Q: What does ML-HSE06 give for monoclinic PuCa2O5 (space group C2/c, monoclinic)?
A: The estimated band gap is 2.8 eV.

Task: estimate the ML-HSE06 result for orthorhombic Ni3V7Zr7N14O8 (space group Cmce, orthorhombic).
Answer: estimated band gap 0.1 eV

Task: estimate the ML-HSE06 result for monoclinic PbAg2InF8 (space group P2/m, monoclinic).
Answer: estimated band gap 0.1 eV

Q: What does ML-HSE06 give for tetragonal BiHg2AgS4 (space group I-42m, tetragonal)?
A: The estimated band gap is 1.1 eV.

Q: What does ML-HSE06 give for rhombohedral CdK2Rb2As2 (space group R-3m, rhombohedral)?
A: The estimated band gap is 1.1 eV.

Q: What does ML-HSE06 give for ZrNbSe4 (space group P2/m)?
A: The estimated band gap is 0.0 eV.

Q: What does ML-HSE06 give for C3H15Mo3N3S4 (space group P-1)?
A: The estimated band gap is 1.8 eV.

Q: What does ML-HSE06 give for monoclinic IrRe3Gd9La3O2 (space group P21/c, monoclinic)?
A: The estimated band gap is 0.0 eV.